Estimates, from a fitted model

For each compound: ML-estimated melting point [K]; ML-estimated Debye temperature Θ_D [kelvin]; ML-estimated bulk modulus K [GPa]; ML-estimated enthalpy of formation [eV atom⁻¹]; ML-estimated tensile modulus [GPa]
Co4C: 1400 410 220 0.08 190
La$_2$BaTe$_2$Cl$_4$: 1300 210 43.0 -2.4 54
PtCs$_8$O$_6$: 940 140 27.2 -1.3 27
BiSb$_2$I$_9$: 570 110 11.4 -0.32 18
CrAsPt: 1300 250 136 -0.38 130
NaSeCO: 610 210 19.6 -1.0 22
CeK$_3$Br$_6$ (Fm-3m, #225): 930 150 15.0 -2.1 19
Mn$_2$Na$_2$Se$_3$: 1200 230 34.1 -1.1 40
ErCs$_2$Br$_3$Cl$_2$: 970 130 14.5 -2.3 18
TbRb$_3$Cl$_6$: 1100 160 16.1 -2.4 20
Ho$_3$S$_2$: 2200 260 84 -1.8 110
Co$_4$EuO$_7$: 1700 460 194 -1.7 200
Nb$_2$LiF$_{11}$: 530 280 17.7 -3.2 37
Er26Ru8Si9: 1600 230 82 -0.70 110
Mg$_2$TaBO$_6$: 1900 590 166 -3.1 230
Pr2Sn17: 730 180 52 -0.31 54
disodium dimolybdate (Na$_2$Mo$_2$O$_7$): 910 340 42.5 -2.1 59
Br$_3$N: 250 120 8.0 0.20 13
F$_2$: 78 160 4.01 -0.22 9
PrRb$_3$Br$_6$: 970 130 13.2 -2.1 16
Sn$_2$Ni (P-3m1, #164): 1000 240 94 -0.24 100
B$_3$Br: 1500 500 64 -0.34 120
Ni$_5$P$_2$: 1300 390 196 -0.53 170
Tb4Gd6S7O8: 2100 330 108 -3.3 130